# Estimates from a network trained on simulations

We ran ML-r²SCAN+rVV10 on Li3GaBi2 in Ibam, no. 72 and found that its predicted bandgap energy is 0.00 eV.
We ran ML-DFT (r2SCAN) on BaCa2OS2 in Pmmn, no. 59 and found that its electron band mass is 0.52 m_e.